Machine-learning estimates, not calculations

Within estimated r2SCAN+rVV10, tetragonal Ag2BaGeS4(001) on a rhombohedral SrZrN2(10-14) substrate is found to have an ideal work of separation of 0.8 J/m2.
Fd-3m YNi2(111) on R-3 CaSnF6(01-12) was studied in estimated r2SCAN+rVV10 (remark: this method failed a lab check: work of separation), where its ideal work of separation equals 2.7 J/m2.